Estimates, from a fitted model

# ML-estimated photoelectric work function [eV]; ML-estimated thermal conductivity [W m⁻¹ K⁻¹]; ML-estimated θ_D [kelvins]; ML-estimated enthalpy of formation from the elements [eV/atom]; ML-estimated volume per atom [Å^3]
Ce2Te2S | 3.5 1.0 200 -1.9 30.6
LiSb(PSe3)2 | 5.1 1.1 180 -0.38 24.9
GeH5CI3N2 | 4.9 1.4 160 -0.29 20.0
Mn3P13 | 5.1 15 690 -0.36 14.71
Ba2PBr | 3.2 1.4 190 -1.8 37.2
LuFe0.8Ga0.2O3 | 4.6 4.5 440 -2.8 11.53
La5Sn3 | 2.9 1.2 200 -0.79 33.4
Pd0.7Cu0.3 | 5.1 80 300 -0.08 13.94